# Neural-network predictions

- AlAs₁₋ₓSbₓ (x = 0.625)/InP interface on InP(001): ML-HSE06 + SOC (remark: this method failed a lab check) hole barrier from the first layer into the second 0.60 eV
- Al0.5625Ga0.4375As/In0.125Al0.375Ga0.5As0.75Sb0.25 on GaAs(001): ML-HSE06 + SOC (remark: this method failed a lab check) hole barrier from the first layer into the second -0.59 eV
- InP/CdTe interface on Zn₀.₂₅Cd₀.₇₅Se(001): ML-HSE06 + SOC (remark: this method failed a lab check) hole barrier from the first layer into the second -0.63 eV
- InAs₁₋ₓSbₓ (x = 0.125)/In₀.₅₆₂₅Ga₀.₄₃₇₅As₀.₈₁₂₅Sb₀.₁₈₇₅ interface on GaP₀.₂₅Sb₀.₇₅(001): ML-HSE06 + SOC (remark: this method failed a lab check) hole barrier from the first layer into the second 0.07 eV
- In₀.₂₅Ga₀.₇₅As₀.₀₆₂₅P₀.₉₃₇₅/In₀.₁₈₇₅Al₀.₈₁₂₅As₀.₂₅P₀.₇₅ interface on GaAs(110): ML-HSE06 + SOC (remark: this method failed a lab check) hole barrier from the first layer into the second 0.36 eV
- InₓGa₁₋ₓAs (x = 0.125)/AlP₁₋ₓSbₓ (x = 0.125) interface on In₀.₃₇₅Ga₀.₆₂₅P(001): ML-HSE06 + SOC (remark: this method failed a lab check) hole barrier from the first layer into the second 0.69 eV
- AlₓGa₁₋ₓP (x = 0.125)/AlₓGa₁₋ₓAs (x = 0.4375) interface on In₀.₁₂₅Ga₀.₈₇₅P(001): ML-HSE06 + SOC (remark: this method failed a lab check) hole barrier from the first layer into the second -0.44 eV
- GaAs0.5Sb0.5/Al0.4375Ga0.5625As0.25Sb0.75 on InP(001): ML-HSE06 + SOC (remark: this method failed a lab check) hole barrier from the first layer into the second -0.07 eV
- In₀.₆₂₅Al₀.₀₆₂₅Ga₀.₃₁₂₅As/GaN interface on Si₀.₂₅Ge₀.₇₅(001): ML-HSE06 + SOC (remark: this method failed a lab check) hole barrier from the first layer into the second 1.12 eV
- InP/AlSb interface on InP(001): ML-HSE06 + SOC (remark: this method failed a lab check) hole barrier from the first layer into the second -0.90 eV
- InP/AlₓGa₁₋ₓSb (x = 0.375) interface on InP(001): ML-HSE06 + SOC (remark: this method failed a lab check) hole barrier from the first layer into the second -1.13 eV
- In₀.₄₃₇₅Al₀.₅₆₂₅As₀.₈₇₅P₀.₁₂₅/In₀.₆₂₅Al₀.₁₈₇₅Ga₀.₁₈₇₅As interface on InP(001): ML-HSE06 + SOC (remark: this method failed a lab check) hole barrier from the first layer into the second -0.24 eV
- InAs₁₋ₓPₓ (x = 0.3125)/AlAs₁₋ₓSbₓ (x = 0.9375) interface on InP(001): ML-HSE06 + SOC (remark: this method failed a lab check) hole barrier from the first layer into the second -0.44 eV
- InₓAl₁₋ₓP (x = 0.125)/HgₓZn₁₋ₓS (x = 0.3125) interface on Ge(110): ML-HSE06 + SOC (remark: this method failed a lab check) hole barrier from the first layer into the second 0.41 eV
- Si0.375Ge0.625/Zn0.5625Mg0.4375S0.625Se0.375 on Zn0.5625Mg0.4375S0.625Se0.375(001): ML-HSE06 + SOC (remark: this method failed a lab check) hole barrier from the first layer into the second 1.97 eV
- In₀.₅Al₀.₃₇₅Ga₀.₁₂₅As/Al₀.₄₃₇₅Ga₀.₅₆₂₅As₀.₃₁₂₅Sb₀.₆₈₇₅ interface on GaSb(001): ML-HSE06 + SOC (remark: this method failed a lab check) hole barrier from the first layer into the second -0.36 eV
- InₓGa₁₋ₓAs (x = 0.625)/InₓAl₁₋ₓAs (x = 0.25) interface on GaAs(001): ML-HSE06 + SOC (remark: this method failed a lab check) hole barrier from the first layer into the second 0.53 eV
- Si₁₋ₓGeₓ (x = 0.78125)/AlP₁₋ₓSbₓ (x = 0.125) interface on Ge(001): ML-HSE06 + SOC (remark: this method failed a lab check) hole barrier from the first layer into the second 0.96 eV
- InₓGa₁₋ₓAs (x = 0.4375)/In₀.₁₂₅Al₀.₃₇₅Ga₀.₅As₀.₁₈₇₅Sb₀.₈₁₂₅ interface on InAs₀.₁₂₅P₀.₈₇₅(001): ML-HSE06 + SOC (remark: this method failed a lab check) hole barrier from the first layer into the second -0.53 eV
- In0.1875Ga0.8125As/Al0.25Ga0.75As0.375P0.625 on GaAs0.9375P0.0625(001): ML-HSE06 + SOC (remark: this method failed a lab check) hole barrier from the first layer into the second 0.43 eV
- GaAs₁₋ₓSbₓ (x = 0.875)/AlAs₁₋ₓSbₓ (x = 0.75) interface on InAs₀.₁₈₇₅P₀.₈₁₂₅(001): ML-HSE06 + SOC (remark: this method failed a lab check) hole barrier from the first layer into the second 0.56 eV
- CdₓZn₁₋ₓO (x = 0.25)/AlN interface on GaN(0001): ML-HSE06 + SOC (remark: this method failed a lab check) hole barrier from the first layer into the second 0.74 eV
- InP₁₋ₓSbₓ (x = 0.0625)/Al₀.₇₅Ga₀.₂₅As₀.₂₅Sb₀.₇₅ interface on ZnSe(001): ML-HSE06 + SOC (remark: this method failed a lab check) hole barrier from the first layer into the second -0.68 eV
- GaAs0.375Sb0.625/InAs0.0625P0.9375 on InAs0.375P0.625(001): ML-HSE06 + SOC (remark: this method failed a lab check) hole barrier from the first layer into the second 0.80 eV